# Machine-learning estimates for known or invented materials (not calculations)

| Compound | Symmetry | Theory | Remark | Result |
|---|---|---|---|---|
| Ga(010) bonded to Al-terminated Ta2AlC(0001) | - | ML-r2SCAN+rVV10 | this method failed a lab check | reversible work per unit area to separate the interface into two free surfaces 2.3 J/m^2 |
| Sr3ZrAl6Si7Ir | R3m | ML-r2SCAN meta-GGA | - | bulk modulus B 80 GPa |
| Zr2Pd3Si | P6_3/mmc, #194 | ML-r2SCAN meta-GGA | without LO-TO splitting | highest phonon wavenumber at q = 0 (without LO–TO splitting) 324 cm^-1 |
| a-AsTeSe (atomic ratio As:Te:Se = 34:50:16) | - | ML-r2SCAN+rVV10 | a learned potential made the glass | E_form 0.1 eV atom⁻¹ |